compound  method  remark  interfacial work of separation [J/m^2]
cubic PbS(100)/trigonal TiS2(0001) interface  ML-r2SCAN+rVV10  this method failed a lab check  0.5
hexagonal BaAg5(10-10)/hexagonal Sr(10-10) interface, fit 4  ML-r2SCAN+rVV10  this method failed a lab check  1.6
rhombohedral Th3N4(0001)/tetragonal AgInSe2(110) interface  ML-r2SCAN+rVV10  this method failed a lab check  0.8
hexagonal MoS2(0001)/cubic C(100) interface  ML-r2SCAN+rVV10  this method failed a lab check  0.5
Cmcm NbB(010) on Fm-3m NaCl(100)  ML-r2SCAN+rVV10  this method failed a lab check  0.6
Fm-3m Ni(100) on F-43m InAs(100)  ML-r2SCAN+rVV10  this method failed a lab check  3.1
fcc Pt(111)/monoclinic Co2Al9(001) interface  ML-r2SCAN+rVV10  this method failed a lab check  5.1
cubic BaTe(100)/chalcopyrite CaGeN2(100) interface  ML-r2SCAN+rVV10  this method failed a lab check  0.9